* Si3GeSe5 in P3112: ML-r2SCAN shifted to the HSE06 gap threshold energy for direct absorption of 10 per micrometer 2.8 eV
* NiCa₂F₆ in P321: ML-r2SCAN + spin-orbit coupling r²SCAN energy gap with spin-orbit interaction 4.0 eV
* Ta4SnTe2O12 in Pca21: ML-r2SCAN+U bulk modulus 84 GPa
* SrAg₂Te₄Pb₃ in P3̄m1: ML-HSE06 estimated lowest direct energy gap with spin–orbit effects 0.7 eV